Machine-learning estimates, not calculations

Compound	Space group	System	Functional	Migration barrier [eV]
Ga2O3	C2/m	N interstitial [-1], β-phase	surrogate HSE06	1.49
SiC	-	substitutional S on the C sublattice diffusing with a C vacancy carrying total charge -2, 4H	estimated HSE06	3.82